Cu(100)/ML ZrNCl was studied in ML-r2SCAN+rVV10 with HSE06 band edges (remark: this method failed a lab check), where its electron barrier equals 0.12 eV.

Within ML-r2SCAN+rVV10 with HSE06 band edges, Tl(10-10)/ML BiOBr (remark: this method failed a lab check) is found to have an electron barrier of -0.48 eV.

Within ML-r2SCAN+rVV10 with HSE06 band edges, monolayer PtS2 on Sc(0001) (remark: this method failed a lab check) is found to have an electron barrier of 1.75 eV.

Within ML-r2SCAN+rVV10 with HSE06 band edges, Co(0001)/ML WSSe (S side down) (remark: this method failed a lab check) is found to have an electron barrier of 0.58 eV.